Estimates, from a fitted model

# ML-estimated volume per atom [Å³]; ML-estimated shear modulus [GPa]
B2KRh2: 17.2, 39.6
Rh0.5Ni0.5S1.33: 15.5, 44.4
EuPZn: 23, 40.1
Bi3Ca4LiN6: 16.6, 40.3
LiLaI3: 34, 9.5
Dy4Ge6Sc5: 22, 59
Ho2FeN4: 13.1, 69
Co2Ho5Zn4: 21, 32.4
B4Sc2Se10Sn: 22, 19.8
CK5S3Se3Tl: 30, 8.0
Os2Sb3: 20, 82
B3Ba3LaO9 (P63cm, No. 185): 14.7, 33.6
B2Br8C4Ca9 (Cmcm, No. 63): 23, 19.3
AsB2Fe5: 10.2, 93
C7Co2O7S2: 17.9, 8.9
Cl2Fe2Se5Sr3: 25, 18.7
F12V2Zn: 13.2, 17.0
Be2O7PbSi2: 11.0, 61
K3SiNO2.94S0.06F6: 14.8, 11.2
FeOPTm: 14.4, 65
Ca3Er2O12Si3: 12.4, 69
B2O6RbTa: 13.6, 35.7
GaH12C2I3N2: 14.6, 5.5
K2O7Ti3: 13.7, 46.6